Approximate values: calculated results with some random noise added.

Using approximate DFT-r2SCAN, we find that the migration barrier (within the (0 0 1) plane) for $\mathrm{Ar_{i}}$ migration in wurtzite AlN (net charge 0) (remark: r2SCAN's barrier changed by +0.46 eV from the smaller supercell to the larger, so it may not be converged in the cell's size) is about 1.6 eV.
Evaluating the migration barrier (in all three dimensions) for $\mathrm{La_{i}}$ migration in diamond-cubic C (triply positive) (remark: In r2SCAN, with 2 unpaired electrons, a form that isn't compact lies up to 1.6 eV below the one that the barrier counts from) with approximate DFT-HSE06 gives 2.57 eV.
Approximate DFT-HSE06 | Au migration by the interstitial mechanism in ZrO2 (P21/c, monoclinic, charge +3) | migration barrier (within the (1 0 0) plane) | 3.50 eV
Using approximate DFT-r2SCAN, we find that the migration barrier (in all three dimensions) for Ru migration by the interstitial mechanism in GaP (F-43m, zinc-blende, charge +2) (remark: At the highest saddle the closed shell isn't the lowest electronic state; If the spin changes on the way, to 2 unpaired electrons, the barrier in r2SCAN in the smaller cell could be as low as 1.57 eV) is 2.02 eV.
The approximate DFT-HSE06 result for the migration barrier (within the (1 0 0) plane) of $\mathrm{Fe_{i}}$ migration in monoclinic ZrO$_2$ (net charge 0, unpaired electrons: 2) is about 2.7 eV.
Approximate DFT-r2SCAN predicts the migration barrier (in all three dimensions) for $\mathrm{O_{i}}$ migration in zincblende ZnTe (doubly negative) to be about 1.9 eV.
For the migration barrier (within the (0 0 1) plane) of Ga migration by the interstitial mechanism in BN (P63/mmc, hexagonal, charge +1), approximate DFT-HSE06 yields about 0.09 eV.
At the approximate DFT-r2SCAN level, the migration barrier (within the (0 0 1) plane) for $\mathrm{Cl_{i}}$ migration in bulk 2H-MoS$_2$ (singly positive) is 0.55 eV.
Q: What is the approximate DFT-HSE06 migration barrier (along [0 1 0]) for $\mathrm{Ge_{i}}$ migration in orthorhombic YF$_3$ (net charge +4)? A: 2.46 eV.
For the migration barrier (in all three dimensions) for S migration by the vacancy mechanism in InP (F-43m, zinc-blende, on P's site, paired with a vacancy of P, charge +2) (remark: The guest and the vacancy have formal charges of one sign, so they may repel, and be kept together only by the definition), the approximate DFT-r2SCAN value is about 2.17 eV.
The migration barrier (along [1 0 -1]) that approximate DFT-HSE06 assigns to $\mathrm{Zn_{i}}$ migration in diamond-cubic C (net charge 0) (remark: At the lowest form the closed shell isn't the lowest electronic state; In r2SCAN, at the lowest form, the triplet lies only -0.04 eV from the closed shell before it relaxes, and no path was calculated in it) is 2.0 eV.
Entry for Cl migration by the interstitial mechanism in TiO2 (P42/mnm, rutile, charge -1) (remark: r2SCAN's barrier changed by +0.42 eV from the smaller supercell to the larger, so it may not be converged in the cell's size; In r2SCAN another form that isn't compact lies up to 0.5 eV below the one that the barrier counts from): approximate DFT-r2SCAN migration barrier (in all three dimensions) = 1.51 eV.
This section concerns Sn migration by the vacancy mechanism in HfO2 (P21/c, monoclinic, on Hf's site, paired with a vacancy of Hf, charge -4), whose migration barrier (along [0 0 1]) in approximate DFT-r2SCAN is 3.1 eV.
Within approximate DFT-HSE06, the migration barrier (along [0 0 1]) for $\mathrm{Hf_{i}}$ migration in α-quartz GeO$_2$ (net charge +4) comes to 1.1 eV.
The predicted migration barrier (in all three dimensions) for $\mathrm{Na_{i}}$ migration in zincblende ZnTe (singly positive), using approximate DFT-r2SCAN, is 1.0 eV.
